Machine-learning estimates, not calculations

## sapphire (alumina), Se–Zr complex (SeO–ZrAl)
ML-estimated HSE06 results
binding energy ((Se_O–Zr_Al)^{2+} formed from Se_O^{+} + Zr_Al^{+}, > 0 is attractive): -0.21 eV

## h-boron nitride (space group No. 194), Be–Mn complex (Be_B–Mn_i)
estimated HSE06 results
binding energy ((Be_B–Mn_i)^{-} formed from Be_B^{-} + Mn_i^{0}, > 0 is attractive): 0.78 eV

## 4H-silicon carbide, Sc–Cl complex (Sc_Si–Cl_i)
ML-estimated HSE06 results
binding energy ((Sc_Si–Cl_i)^{2-} formed from Sc_Si^{-} + Cl_i^{-}, > 0 is attractive): 0.29 eV

## ferroelectric orthorhombic hafnium oxide, Cr–Fe complex (Cr_i–Fe_i)
estimated HSE06 results
binding energy ((Cr_i–Fe_i)^{6+} formed from Cr_i^{3+} + Fe_i^{3+}, > 0 is attractive): -1.35 eV

## monoclinic zirconia, Na–W complex (NaZr–WZr)
ML-HSE06 results
binding energy ((Na_Zr–W_Zr)^{+} formed from Na_Zr^{-} + W_Zr^{2+}, > 0 is attractive): 0.7 eV

## diamond cubic Si (space group Fd-3m), I on Si's site next to Te on Si's site
estimated HSE06 results
binding energy ((I_Si–Te_Si)^{+} formed from I_Si^{0} + Te_Si^{+}, > 0 is attractive): 1.59 eV

## wurtzite AlN (space group P63mc), Li on Al's site next to interstitial N
ML-HSE06 results
binding energy ((Li_Al–N_i)^{0} formed from Li_Al^{-} + N_i^{+}, > 0 is attractive): 2.55 eV

## HfZrO4 (space group Pc), Zr on Hf's site next to interstitial Na, an ordered alloy
estimated HSE06 results
binding energy ((Zr_Hf–Na_i)^{+} formed from Zr_Hf^{0} + Na_i^{+}, > 0 is attractive): 0.05 eV

## beta-gallium oxide (space group No. 12), Mo–Te complex (MoGa–TeO)
ML-predicted HSE06 results
binding energy (Fermi energy at mid-gap, > 0 is attractive): 0.26 eV

## wurtzite zinc oxide, C–S complex (CO–SO)
ML-predicted HSE06 results
binding energy ((C_O–S_O)^{0} formed from C_O^{0} + S_O^{0}, > 0 is attractive): 0.44 eV

## HfSiO4 (space group I41/amd), F on O's site next to Fe on Hf's site
ML-predicted HSE06 results
binding energy ((F_O–Fe_Hf)^{3-} formed from F_O^{-} + Fe_Hf^{2-}, > 0 is attractive): -0.25 eV

## wurtzite gallium nitride, P–H complex (P_Ga–H_i)
ML-HSE06 results
binding energy ((P_Ga–H_i)^{3+} formed from P_Ga^{2+} + H_i^{+}, > 0 is attractive): -0.66 eV

## zinc blende indium phosphide (space group No. 216), Mg–Nb complex (MgIn–NbIn)
ML-predicted HSE06 results
binding energy ((Mg_In–Nb_In)^{0} formed from Mg_In^{-} + Nb_In^{+}, > 0 is attractive): 0.31 eV

## A-type lanthanum oxide, C–Na complex (CO–NaLa)
estimated HSE06 results
binding energy ((C_O–Na_La)^{2+} formed from C_O^{4+} + Na_La^{2-}, > 0 is attractive): 2.16 eV

## zinc blende Si0.5Ge0.5, Ga–Sn complex (GaSi–SnSi), atomically ordered alloy
ML-estimated HSE06 results
binding energy (neutral pair from neutral constituents, > 0 is attractive): -0.02 eV

## beta-silicon nitride (space group No. 176), As–vacancy complex (AsSi–VSi)
ML-estimated HSE06 results
binding energy ((As_Si–Vac_Si)^{+} formed from As_Si^{+} + Vac_Si^{0}, > 0 is attractive): 0.49 eV

## rutile SnO2 (space group P42/mnm), Cl on O's site next to N on O's site
ML-estimated HSE06 results
binding energy (neutral pair from neutral constituents, > 0 is attractive): 1.14 eV

## Si2N2O (space group Cmc21), Li on Si's site next to Zn on Si's site
surrogate HSE06 results
binding energy ((Li_Si–Zn_Si)^{+} formed from Li_Si^{+} + Zn_Si^{0}, > 0 is attractive): 1.46 eV

## zinc blende gallium arsenide (space group No. 216), As–Cl complex (As_Ga–Cl_i)
ML-estimated HSE06 results
binding energy (Fermi energy at the valence band edge, > 0 is attractive): -0.14 eV

## α-quartz silica (space group No. 154), As–P complex (AsSi–PO)
estimated HSE06 results
binding energy (Fermi energy at mid-gap, > 0 is attractive): 3.09 eV

## germanium-I, In–Mg complex (InGe–MgGe)
ML-predicted HSE06 results
binding energy ((In_Ge–Mg_Ge)^{2-} formed from In_Ge^{-} + Mg_Ge^{2-} + h⁺, > 0 is attractive): -0.25 eV

## InGaZnO4 (space group P2/m), B on Zn's site next to a vacancy of Zn, an ordered alloy
estimated HSE06 results
binding energy ((B_Zn–Vac_Zn)^{-} formed from B_Zn^{+} + Vac_Zn^{2-}, > 0 is attractive): 1.14 eV

## cubic diamond (carbon), Sn–F complex (Sn_C–F_i)
ML-estimated HSE06 results
binding energy ((Sn_C–F_i)^{-} formed from Sn_C^{0} + F_i^{-}, > 0 is attractive): 0.04 eV